Surrogate-model predictions

crystal  theory  remark  work of separation W_sep [J/m^2]
YZn(100)/hexagonal NbN(10-10) junction  ML-estimated r2SCAN+rVV10  -  3.16
AlGaN₂(010) [wurtzite (10-10)]/K₂PtS₂(011) junction  ML-estimated r2SCAN+rVV10  -  0.61
V₃Sb(111)/W₂C(101) junction  ML-estimated r2SCAN+rVV10  -  5.41
P6/mmm NbB2(0001) on R-3 ZnPdF6(01-12)  ML-estimated r2SCAN+rVV10  this method failed a lab check: work of separation  5.69
P63/mmc Zn(0001) on R-3m HgIn(10-14)  ML-estimated r2SCAN+rVV10  -  1.08
WS₂(0001)/YNiSb(110) junction  ML-estimated r2SCAN+rVV10  -  0.68
P63/mmc Ta2GaC(0001) on Pnma Sr2Si(100)  ML-estimated r2SCAN+rVV10  this method failed a lab check: work of separation  1.43
MnGa(001)/Na(100) junction  ML-estimated r2SCAN+rVV10  -  1.29
P-3m1 Ta2C(01-11) on P-3m1 Ti2O(01-11)  ML-estimated r2SCAN+rVV10  -  4.59
film of Ce(111) on Hf-ended SrHfO₃(101)  ML-estimated r2SCAN+rVV10  this method failed a lab check: a work of adhesion's change between two substrates  1.84
IrO₂(101)/Pt(100) junction  ML-estimated r2SCAN+rVV10  -  2.74
P63/mmc Ti3Al(10-10) on I41md NbAs(001)  ML-estimated r2SCAN+rVV10  -  4.45